Crystal & Space group & Case & Method & Remark & Result \\
\hline
HfNi2Si2 & I4/mmm & - & ML-r2SCAN meta-GGA & - & ρ(300 K) 12 uOhm cm \\
rhombohedral BiNiCrAlO6 & R3, #146 & - & ML-r2SCAN+U & - & effective mass of holes 4 m₀ \\
triclinic Ir2Cr4Zn3Sc5 & P1, #1 & - & ML-r2SCAN meta-GGA & - & formation enthalpy -0.4 eV atom⁻¹ \\
bilayer AcS3 & - & - & ML-r2SCAN+rVV10 & this method failed a lab check & interlayer separation energy 0.30 J/m2 \\
monoclinic PaRbN2 & C2/m, #12 & - & ML-r2SCAN meta-GGA & - & conduction-band effective mass 2.1 m₀ \\
amorphous Te6Si94 & - & - & ML-r2SCAN+rVV10 & a learned potential made the glass & mass density ρm 3.5 g/cm³ \\
glassy ZrO2–Al2O3–TiO2 (50.9 mol% ZrO2, 18.3 mol% Al2O3, 30.8 mol% TiO2) & - & - & ML-r2SCAN+rVV10 & a learned potential made the glass & mass density ρm 4.5 g/cm³ \\
Sr2Cr4Co6O19 & P21/c & - & ML-r2SCAN+U & - & effective mass of holes 9 m₀ \\
β-AlIn0.25Ga0.75O3–β-Sc2O3 heterointerface on β-Al1.25Ga0.75O3(010) & - & - & an ML model of a dielectric-dependent hybrid+SOC & this method failed a lab check & VBO (β-AlIn0.25Ga0.75O3 − β-Sc2O3) -0.2 eV \\
NaSbO3–KTa0.5Nb0.5O3 heterointerface on YGaO3(001) & - & - & an ML model of a dielectric-dependent hybrid+SOC & this method failed a lab check & VBO (NaSbO3 − KTa0.5Nb0.5O3) -0.8 eV \\
hexagonal VTi3Cd4N8 & P6_3/mmc, #194 & - & ML-r2SCAN meta-GGA & - & B0 186 GPa \\
monoclinic V4RhS8 & C2/m, #12 & (20-1) facet & ML-r2SCAN meta-GGA & - & E_surf 0.4 J/m2 \\